Throughout this document, values are a machine-learned model's estimates of what the named functional would produce, not calculations or measurements. Some random noise has been added.

The table lists the surrogate HSE06 defect-pair binding energy for the Zr interstitial directly beside Pd at an interstitial site in hafnon, HfSiO4 (remark: all defects neutral) as about 2.4 eV.
The entry for a complex of Cl occupying one O site and F at an interstitial site at nearest-neighbour separation in SnO (P4/nmm) (remark: all defects neutral) records the surrogate HSE06 pair binding energy as 0.88 eV.
Property: pair dissociation energy (energy needed to split the neutral pair into isolated neutral defects); system: the Zr_i defect and the F_O substitutional defect on neighbouring sites in rhombohedral LaAlO3; surrogate HSE06 value: 0.3 eV.
Modelling GaN (P63mc) containing Te substituting for N and C occupying one Ga site as nearest neighbours with surrogate HSE06, one finds that the neutral-state binding energy is 1.94 eV.
In surrogate HSE06, the defect-defect binding energy associated with the Bi-on-C substitution in the first coordination shell of interstitial B in SiC (F-43m) (remark: all defects neutral) is 0.1 eV.
The entry for substitutional H on the O site adjacent to interstitial Hf in ZnO records the surrogate HSE06 binding energy (drop in energy from two distant neutral defects to one neutral pair) as about 1.1 eV.
For Sb occupying one O site adjacent to F at an interstitial site in SnO2, the pair binding energy (energy of the isolated neutral defects minus that of the neutral pair) expected from surrogate HSE06 is 2.3 eV.
The surrogate HSE06 result for the complex binding energy (sum of the two neutral formation energies minus that of the neutral pair) of the 1NN complex of the vanadium interstitial with Cl substituting for O in ZnO (P63mc) is -1.4 eV.
Entry for the Nb-on-Ga substitution and Nb at a site normally held by Ga on neighbouring sites in β-Ga2O3: surrogate HSE06 defect binding energy (pair and separate parts all uncharged, positive means bound) = -0.5 eV.
System: N at an interstitial site trapped at a vacant B site in cubic BN; functional: surrogate HSE06; binding energy (neutral pair relative to its separate neutral parts, positive if bound): 6.52 eV.
For one N atom in an interstitial position and the C_i defect side by side in litharge-type SnO, the surrogate HSE06 pair dissociation energy (energy needed to split the neutral pair into isolated neutral defects) is about 2.7 eV.
The entry for the Cl-on-O substitution and the Sb-on-Ge substitution on neighbouring sites in quartz-type GeO2 (remark: all defects neutral) records the surrogate HSE06 pairwise binding energy as about 1.20 eV.
The surrogate HSE06 result for the binding energy (neutral pair relative to its separate neutral parts, positive if bound) of the N interstitial and Zr on the Ga sublattice on neighbouring sites in GaP is 3.19 eV.
Density functional theory with surrogate HSE06 puts the binding energy (neutral pair relative to its separate neutral parts, positive if bound) for Hf0.5Zr0.5O2 in hafnia's polar orthorhombic form, with Hf and Zr in alternate (001) planes with Si at a site normally held by O sitting right next to Bi at a site normally held by O at -0.4 eV.
The surrogate HSE06 prediction for the binding energy (energy released when two neutral defects form a neutral pair) of the Sb-on-As substitution and Mn at an interstitial site on neighbouring sites in InGaAs2 (P-4m2) is 0.1 eV.
